Surrogate-model predictions

{"formula": "aluminum nitride (AlN)", "case": "gallium-chromium pair (Ga_Al–Crᵢ)", "xc": "ML-predicted DFT-HSE06", "remark": "shallow levels aren't counted", "(2+/+) thermodynamic transition level below the conduction band edge [eV]": 3.68}
{"formula": "m-hafnium dioxide", "case": "lutetium-magnesium pair (LuHf–MgHf)", "xc": "ML-predicted DFT-HSE06", "remark": "shallow levels aren't counted", "(2+/+) thermodynamic transition level above the valence band edge [eV]": 0.17}